Rough figures, taken from calculations and perturbed at random.

Checked the approximate HSE06 Eb (positive = bound) for neutral pair from neutral constituents for indium incorporated on the gallium sublattice adjacent to iron incorporated on the gallium sublattice in β-Ga₂O₃ (C2/m) and got about 0.57 eV.
Entry for the silver–vacancy pair moving on the aluminum sublattice in Al: approximate r2SCAN vacancy formation energy (VFE) = about 0.68 eV.
Next is migration of the vanadium interstitial in cubic BAs (F4̄3m, zinc-blende, +1 charge state, unpaired electrons: 2), where approximate HSE06 puts the migration energy (Em) for three-dimensional transport at 2.07 eV.
With the approximate r2SCAN+rVV10 with HSE06 band edges functional, the barrier height for holes going from SnSe₂ to Mo₀.₂₅W₀.₇₅Se₂ for the 2D heterostructure Mo₀.₂₅W₀.₇₅Se₂/SnSe₂ (remark: this method failed a lab check: barrier for holes) works out to about -0.89 eV.
Q: What is the approximate HSE06 with spin–orbit coupling change in electron barrier height (ΔΦB,n) for a substitutional carbon impurity at the Si₀.₅Ge₀.₅/amorphous Ti₀.₃₃(Si,Ge)0.67 junction (sample 2, atomic plane 1, germanium site 3, adjacent to 1 titanium, 2 germanium and 1 silicon atoms)? A: -0.06 eV.
Applied to Zn in place of Ge or Si at the interface of Ge on Si(001) (1.69×10¹⁴ per cm²), approximate HSE06 gives the energy of the substitutional solute deep inside the Si region, relative to the primary interface site as 0.94 eV.
We report the approximate r2SCAN+rVV10 with HSE06 band edges barrier height for electrons going from BiOI to TeO₂ for the 2D heterostructure TeO₂/BiOI as about 1.88 eV.
Question: For phosphorus incorporated on the nitrogen sublattice adjacent to cadmium incorporated on the gallium sublattice in GaN (remark: Cd_Ga–P_N(+4) can rearrange into a lower defect; Cd_Ga–P_N(+4) may not be converged; Cd_Ga–P_N can rearrange into a lower defect), what is the (4+/0) transition level above the valence band in approximate HSE06? Answer: 0.42 eV.
This section concerns a hydrogen interstitial defect adjacent to vanadium incorporated on the silicon sublattice in 4H-SiC, whose acceptor ionization energy (0/1-) in approximate r2SCAN is 2.46 eV.
Entry for Ga_Si at the a-Ti₀.₅₀Si₀.₅₀/Si interface (wide sample 3, layer 2, site 6, nearest neighbors: 2 Ti, 4 Si): approximate r2SCAN (VASP, unrelaxed, cutoff ev: 500, datasets: semicore) segregation energy relative to the bulk = -0.93 eV.
[approximate r2SCAN (VASP, unrelaxed, k points: 4)] The change in electron barrier height (ΔΦB,n) for B substituting for Si in atomic layer 2 of the interface between amorphous Ti₀.₅₀Si₀.₅₀ and Si (site 2, coordinated by 1 Ti and 4 Si, sample 26) is about 0.2 eV.
The approximate r2SCAN with hybrid band edges value of the hole injection barrier for 3C-SiC covered by a-Tm₂O₃ (remark: a learned potential made the glass; this method failed its lab check; 4f levels left out) is 0.68 eV.
The approximate r2SCAN+rVV10 with HSE06 band edges barrier height for holes going from BiTeCl to SnSe₂ for the 2D heterostructure SnSe₂/BiTeCl (remark: this method failed a lab check: barrier for holes) is -0.88 eV.
Note on migration of the platinum interstitial in CdTe (neutral): migration energy (Em) for three-dimensional transport with approximate r2SCAN is 0.16 eV.
The segregation energy per defect that approximate r2SCAN assigns to a Σ5(210) grain boundary in Cu (structure 2) with S at interstitial site 2 is about -0.6 eV.
Property: three-dimensional diffusion barrier (upper limit); system: migration of the sodium interstitial in AlN (+1 charge state) (remark: r2SCAN's barrier changed by +0.40 eV from the smaller supercell to the larger, so it may not be converged in the cell's size); approximate r2SCAN value: about 2.5 eV.
Entry for Pm-3m BaZrO3(110) on F-43m CdS(110): approximate r2SCAN+rVV10 with HSE06 band edges barrier height for electrons going from CdS to BaZrO₃ = 0.99 eV.
